Predictions of a model fitted to DFT (not simulated directly).

compound  symmetry  system  method  remark  result
crystalline W3Al on amorphous Al2O3  -  -  ML-r2SCAN  a learned potential made the glass  work of separation with slabs frozen at the interface geometry 2.42 J m⁻²
rhombohedral Ra6TmAc(BO3)6  R-3  (10-14) face  ML-r2SCAN  4f levels left out  ionization energy 4.03 eV
orthorhombic lanthanum gallium iron telluride (La10Ga4Fe6Te5)  Pmmm  -  ML-r2SCAN  -  resistivity ρ at 300 K 180 μΩ-cm
monoclinic Y4Ni9B3Pd2Pt6  P2_1/m  (001) face  ML-r2SCAN  -  work function Φ 4.48 eV
tetragonal tantalum telluride (Ta2Te)  P4/nmm  (001) face  ML-BEEF-vdW, on RPBE's structures  -  CO adsorption energy (BEEF-vdW) -0.22 eV
La0.43Si0.41Al0.16O1.304N0.267 glass  -  -  ML-r2SCAN  a learned potential made the glass  E_form -3.00 eV/atom
rhombohedral trilithium hexafluoroaluminate  R3  -  ML-r2SCAN  -  formation energy per atom -3.50 eV/atom
amorphous Sb62Y38 oxynitride with 40% N  -  -  ML-r2SCAN  a learned potential made the glass  predicted bandgap energy with band tails included 2.21 eV
orthorhombic InAlSiO5  Pnma  -  ML-r2SCAN  -  effective mass of electrons 0.41 m0
Fm-3m Co2FeSi(110) on P-3m1 SnS2(0001)  -  -  ML-r2SCAN+rVV10  this method failed a lab check  work of separation per unit area 1.74 J m⁻²
tetragonal intermetallic Pd4Cd3  I4/mmm  (100) face  ML-RPBE  -  work function Φ 4.10 eV
monoclinic Cs6H3Br2Cl  C2/m  temperature: 300 K  ML-r2SCAN+rVV10  -  phonon thermal conductivity of the isotopically pure crystal 0.67 W m-1 K-1
amorphous Si0.7Ge0.3O2 on Ge  -  -  ML-r2SCAN with hybrid band edges  a learned potential made the glass; this method failed a lab check  conduction band offset (barrier for electrons) 3.33 eV
KDyS2  R-3m  Br on S's site, in the growth that favours it most  ML-r2SCAN+rVV10 with HSE06 band edges  further charges may be stable  defect formation energy with EF halfway between the VBM and CBM -0.43 eV
NaH3Hg2O4  C222  (101) surface  ML-r2SCAN  -  E_surf 0.26 J m⁻²
tetragonal Tl9Si3Se8O4  P4mm  neutral Vac_O center, O-rich  ML-r2SCAN  -  formation enthalpy 4.05 eV
monoclinic intermetallic BaZr8Ca4  P2/m  -  ML-PBEsol  -  modulus of rigidity 18.9 GPa
ZnFe2O(PO4)2  Pnma  -  ML-r2SCAN+U  -  formation energy per atom -2.13 eV/atom
monoclinic strontium rhodium antimonide (Sr4RhSb)  C2/c  -  ML-r2SCAN  -  formation energy per atom -0.59 eV/atom
orthorhombic magnesium strontium oxide (Mg2SrO3)  Immm  -  ML-r2SCAN0  without LO-TO splitting  highest phonon wavenumber at q = 0 (without LO–TO splitting) 614 cm^-1
TaIr4B6  Cmmm  -  ML-r2SCAN  -  formation energy per atom -0.25 eV/atom
InMg gate on a-ZrO2, with 4.5 O/nm² at the interface  -  -  ML-r2SCAN  a learned potential made the glass; this method failed a lab check  EWF 3.71 eV
tetragonal barium hafnium oxide (Ba2HfO4)  I4/mmm  N_O center  ML-r2SCAN with HSE06 band edges  further charges may be stable  acceptor ionization energy (−/0) 1.96 eV
InxGa1−xAs (x = 0.8125)/ZnxCd1−xS (x = 0.375) heterostructure on GaP(001)  -  -  ML-HSE06 + SOC  this method failed a lab check  conduction band offset Ec(second layer) − Ec(first layer) 0.28 eV
tetragonal Ta3MnTl11SnPo16  I4/m  -  ML-r2SCAN+rVV10  -  effective mass of electrons 0.54 m0
triclinic barium nickel diphosphate  P-1  -  ML-r2SCAN+U  -  effective mass of electrons 35 m0
trigonal rubidium tin bismuth arsenide (Rb2Sn2BiAs)  P3m1  -  ML-r2SCAN+rVV10  -  average LTC at room temperature excluding isotope scattering, from r2SCAN Boltzmann transport calculations 1.65 W m-1 K-1
orthorhombic Nb10H2S5I3F20  Amm2  -  ML-r2SCAN+U+rVV10  -  modulus of rigidity 18.7 GPa
monoclinic ordered Li2Mg0.75Zn0.25SiO4  C2  -  ML-r2SCAN+rVV10  -  formation energy per atom -2.76 eV/atom
orthorhombic intermetallic SrCa3Pt  Pbcm  -  ML-r2SCAN  -  formation energy per atom -0.48 eV/atom
GaAs1−xSbx (x = 0.125)/Si0.5Ge0.40625Sn0.09375 heterostructure on Ge(110)  -  -  ML-HSE06 + SOC  this method failed a lab check  conduction band offset Ec(second layer) − Ec(first layer) -0.11 eV
rhombohedral cesium dysprosium sulfide (CsDyS2)  R-3m  Vac_Cs center, at the allowed chemical potentials that minimize its formation energy  ML-r2SCAN+rVV10 with HSE06 band edges  further charges may be stable  defect formation energy with EF halfway between the VBM and CBM 0.00 eV